* amorphous Al0.7La0.3O1.5 on Si: ML-r2SCAN with hybrid band edges (remark: a learned potential made the glass; this method failed a lab check) electron barrier 1.83 eV
* TmGa2Ge2 in I4/mmm, No. 139, interstitial Ga diffusion, path: the easiest: ML-r2SCAN on a learned potential's paths migration barrier 0.23 eV
* Hf2N2S in Immm, No. 71, S vacancy (VS): ML-r2SCAN with HSE06 band edges (remark: further charges may be stable) transition level above valence band (0/-1) 2.81 eV
* AuAl2(111)–monolayer MoSSe (Se side down) interface: ML-r2SCAN+rVV10 with HSE06 band edges (remark: this method failed a lab check) electron barrier 0.73 eV
* amorphous (Ta2O5)0.475(Nb2O5)0.22(ZrO2)0.305: ML-r2SCAN+rVV10 (remark: a learned potential made the glass) Young's modulus 89 GPa
* Cd3Ga2As2Se2S in Pmn21, No. 31: ML-r²SCAN electron effective mass 0.089 electron masses
* CaBeO2 in Pmc21: ML-HSE electronic permittivity 3.09
* Na(100) on top of CuAl(001): ML-r2SCAN+rVV10 (remark: this method failed a lab check) work of separation 1.37 J/m²
* Mn3B in Pnma, No. 62, (111) slab: ML-r²SCAN adsorption energy of O by r2SCAN -1.65 eV
* CrHfTiO7 in P2/c, (010) surface, from the bulk band edges: ML-r²SCAN ionization energy 8.15 eV
* amorphous Ge47Al40W13 oxide: ML-r²SCAN (remark: a learned potential made the glass) static dielectric constant 7.23
* Dy4ZnTe3 in Pm-3m, No. 221: ML-r2SCAN+rVV10 bulk modulus 67 GPa
* NaRhS2 in P-3m1, interstitial H: an ML model of the study of a defect (r2SCAN, against HSE06's band edges) (remark: further charges may be stable) defect's formation energy in mid-gap, under the growth that favours it 1.80 eV
* P63/mmc Co(10-11) on Fm-3m YSb(100): ML-r2SCAN+rVV10 (remark: this method failed a lab check) work of separation 2.29 J/m²
* ordered MnTe0.5Se0.5 in Cm, No. 8: ML-r2SCAN+rVV10 electron effective mass 1.65 electron masses
* amorphous (Y2O3)0.312(SiO2)0.582(La2O3)0.106: ML-r²SCAN (remark: a learned potential made the glass) formation energy -3.46 eV/atom
* Mg2Ni2Ge3 in C2/m, No. 12: ML-r²SCAN formation energy -0.23 eV per atom
* arsenic monosulfide in P21/c, No. 14, substitutional O on the S site (OS): an ML model of the study of a defect (r2SCAN+rVV10, against HSE06's band edges) (remark: further charges may be stable) defect's formation energy in mid-gap, under the growth that favours it 0.39 eV
* Hg0.3125Zn0.6875S/In0.0625Al0.9375As on InP(001): ML-HSE06 + SOC (remark: this method failed a lab check) hole barrier from the first layer into the second -0.55 eV
* amorphous Ni55Y36Si9 (at.%): ML-r²SCAN (remark: a learned potential made the glass; the modulus is about 15% above a fully relaxed glass's) Young's modulus 71 GPa
* NbWO4 in Cmmm, No. 65, (010) slab, from the bulk band edges: ML-HSE ionization energy 5.01 eV
* In4Cu5SnSe8S7 in P1, No. 1: ML-HSEsol formation energy -0.39 eV per atom
* BaGeSi3O9 in P-6c2, No. 188, substitutional H on the O site (HO), Δμ at the growth limit of lowest defect ΔH_f: ML-r2SCAN with HSE06 band edges (remark: further charges may be stable) formation energy with Fermi level in mid gap 1.77 eV
* Zr(0001) on LiTaO3(10−10): ML-r2SCAN+rVV10 with HSE06 band edges electron barrier 0.69 eV